ML estimates for real and hypothetical materials (not first-principles results)

ML-r2SCAN+rVV10 run on LaCuSnS3 (space group P21/m), (10-1) surface finished: surface energy = 0.43 J/m^2
ML-DFT (r2SCAN) run on GaCrTiC (space group P-3m1) finished: ρ(300 K) = 42.7 uOhm cm
ML-DFT (r2SCAN) run on amorphous 76.6TiO2·17ZrO2·6.4Al2O3 (remark: a learned potential made the glass) finished: static relative permittivity = 26.5
ML-DFT (r2SCAN) run on BaMoNi2Ge2 (space group P-3m1), (0001) surface finished: surface energy = 0.87 J/m^2